compound & method & remark & result \\
\hline
PbTi$_3$O$_7$(001) [P2$_1$/m] with an InSb(110) [F$\bar{4}$3m] overlayer & ML-r2SCAN+rVV10 with HSE06 band edges & - & valence band offset (InSb relative to PbTi$_3$O$_7$) 2.20 eV \\
Cu(100) [Fm$\bar{3}$m] on AgYTe$_2$(100) [P$\bar{4}$2$_1$m] & ML-r2SCAN+rVV10 with HSE06 band edges & this method failed a lab check & Schottky barrier to the conduction band 0.81 eV \\
VPSe$_3$ homobilayer & ML-r2SCAN+rVV10 & this method failed a lab check & work of adhesion 0.281 J/m^2 \\
amorphous N60B20Zr20 oxide & ML-r2SCAN+rVV10 & a learned potential made the glass & mass density (ρ) 3.56 g/cm^3 \\